1. Tb$_{5}$O$_{10}$Te$_{2}$F$_{3}$ (space group C2/m), F interstitial migration, ion charge: -1, path: the easiest: ML-HSE06 on a learned potential's paths diffusion barrier 0.70 eV
2. Mg2Cd2CuRu (space group C2221), Mg migration by the interstitial mechanism, path: the easiest: ML-r2SCAN on a learned potential's paths diffusion barrier 0.34 eV
3. Sr3SiO (space group Imma), Sr migration by the interstitial mechanism, charge: 2, path: the easiest: ML-r2SCAN on a learned potential's paths diffusion barrier 0.12 eV
4. CaLu2O4 (space group P21/c), Ca migration by the vacancy mechanism, charge: 2, path: the easiest: ML-r2SCAN+U on a learned potential's paths diffusion barrier 1.29 eV
5. Ca$_{4}$CdSe$_{5}$ (space group R3m), Ca diffusion via vacancies, ion charge: 2, path: the easiest: ML-r2SCAN on a learned potential's paths diffusion barrier 0.73 eV
6. LaAs$_{2}$Ni$_{9}$ (space group R-3m), Ni diffusion via vacancies, path: the easiest: ML-r2SCAN on a learned potential's paths diffusion barrier 1.17 eV
7. Cd$_{3}$Zn$_{2}$SeS$_{4}$ (space group I-4m2), Cd interstitial migration, ion charge: 2, path: the easiest: ML-r2SCAN+rVV10 on a learned potential's paths diffusion barrier 0.44 eV
8. Ga$_{2}$TiY$_{3}$GdO$_{11}$ (space group P-1), Gd interstitial migration, ion charge: 3, path: the easiest: ML-HSE06 on a learned potential's paths diffusion barrier 1.14 eV